Throughout this document, values are a machine-learned model's estimates of what the named functional would produce, not calculations or measurements. Some random noise has been added.

In the surrogate r2SCAN+rVV10 description of Sb(0001) bonded to CuAl2-type W2B(101) with an amount of O equivalent to 1/2 ML in between (remark: this method has passed no lab check, and failed one on pairs that react), the work of adhesion (energy per area to part the interface into relaxed surfaces, leaving the impurity where the energy is lower) is about 1.49 J/m2.
The predicted relaxed adhesion energy (work per area to split the interface, minimized over which surface keeps the impurity) for MoB2(10-14) (rhombohedral MoB2 structure) covered first with 7.5e14 atoms/cm² of F and then with In(101) (remark: not checked against measurements), using surrogate r2SCAN, is 1.1 J/m2.
Within surrogate r2SCAN+rVV10, the relaxed work of separation for Sn(100) bonded to W-ended WC(0001) (tungsten carbide structure) with Cl at a dose of 5.7e14 cm^-2 in between (remark: this method has passed no lab check, and failed one on pairs that react) comes to about 0.85 J/m².
The predicted relaxed adhesion energy (work per area to split the interface, minimized over which surface keeps the impurity) for an overlayer of TiAl(101) on ZrO2-ended cubic perovskite-type BaZrO3(001) with 8.0e14 C atoms per square centimetre at the buried interface (remark: this method failed a lab check: a work of adhesion's change between two substrates), using surrogate r2SCAN+rVV10, is 1.40 J/m2.
The surrogate r2SCAN result for the relaxed interfacial work of separation of the Pt3Sn(111)/MgF2(101) (rutile structure) interface after the addition of 9.8 atoms of Zr per square nanometre (remark: not checked against measurements) is about 1.0 J/m².
Based on surrogate r2SCAN+rVV10, the relaxed work of separation (impurity left on the energetically preferred surface) for Ag(111) on β-YF3-type YF3(111) with 1/4 ML of Mg trapped beneath the film (remark: this method failed a lab check: a work of adhesion's change between two substrates) is estimated at 1.3 J/m2.
Within the surrogate r2SCAN approximation, the relaxed adhesion energy (work per area to split the interface, minimized over which surface keeps the impurity) for the TiN(001)/TiO2(100) (rutile structure) boundary decorated with 12.3 atoms/nm² of N (remark: not checked against measurements) takes the value about 0.3 J/m².
The surrogate r2SCAN+rVV10 prediction for the interfacial work of separation of the In(101)-on-V-ended VB2(0001) (aluminium diboride structure) interface carrying 1.3e15 H atoms per square centimetre (remark: this method has passed no lab check, and failed one on pairs that react) is 1.0 J/m2.
Entry for FeSi-type CoSi(110) coated with Mo(110), with 9.8e14 atoms/cm² of C at the boundary (remark: this method has passed no lab check, and failed one on pairs that react): surrogate r2SCAN+rVV10 work of separation = 2.80 J/m2.
For the relaxed work of separation of the Ag(111)/TaN-ended ε-Fe2N-type Ta2N(11-21) boundary decorated with C impurities at 4.9e14 cm⁻² (remark: this method has passed no lab check, and failed one on pairs that react), surrogate r2SCAN+rVV10 yields 2.0 J/m2.
Note on the Bi(0001)/MoN-ended δ-MoN-type MoN(11-20) interface after the addition of 11.6 atoms of O per square nanometre (remark: this method has passed no lab check, and failed one on pairs that react): work of separation after relaxation with surrogate r2SCAN+rVV10 is 0.7 J/m2.
Within the surrogate r2SCAN approximation, the work of adhesion (energy per area to part the interface into relaxed surfaces, leaving the impurity where the energy is lower) for the Cu(001)-on-Mo2N(001) (anti-anatase structure) interface carrying H at a coverage of 0.38 ML (remark: not checked against measurements) takes the value 1.95 J/m2.
As for the interface between Au(111) and NbN(001) (rock salt structure) containing B at a dose of 1.9e14 cm^-2 (remark: not checked against measurements), the impurity-modified work of separation with surrogate r2SCAN comes out at 1.4 J/m².
As for the Ir(111)/Al-ended Ti3AlC2(0001) (312 MAX structure) junction incorporating 0.33 ML of C (remark: this method has passed no lab check, and failed one on pairs that react), the relaxed film-substrate work of separation with surrogate r2SCAN+rVV10 comes out at 3.80 J/m2.
Question: For the TiAl(101)/MnP-type NiGe(111) interface after the addition of P at a dose of 9.8e14 cm^-2 (remark: not checked against measurements), what is the work of separation (relaxed separated slabs minus the joined interface, per unit area, with the impurity on its preferred side) in surrogate r2SCAN? Answer: 0.82 J/m².
The predicted work of adhesion (energy per area to part the interface into relaxed surfaces, leaving the impurity where the energy is lower) for Ir(001) in contact with LiF(110) (rock salt structure) across an interface containing 4.5e14 atoms/cm² of F (remark: this method failed a lab check: a work of adhesion's change between two substrates), using surrogate r2SCAN+rVV10, is about 0.97 J/m2.
